These calculated values have been blurred a little, so none is exact

Formula & System & Theory & Remark & Result \\
\hline
monoclinic HfO2 & nearest-neighbour pair of an interstitial H atom and a single H interstitial & approximate HSE06 & - & E_B (neutral) 3.84 eV \\
monoclinic ZrO2 & interstitial H next to interstitial O & approximate HSE06 & - & fixed-charge binding energy for H_i(-1) + O_i(-2) → H_i–O_i(-3) -0.26 eV \\
wurtzite GaN & cadmium at a gallium site next to scandium replacing a gallium atom & approximate HSE06 & - & stabilization energy of the pair in Cd_Ga(-1) + Sc_Ga(0) → Cd_Ga–Sc_Ga(-1) -0.54 eV \\
α-Al2O3 & one C atom in place of a host O atom paired with the C-on-O substitution at nearest-neighbour distance & approximate HSE06 & a level of C_O–C_O may be missing & binding energy for C_O(-1) + C_O(0) → C_O–C_O(-1) 2.49 eV \\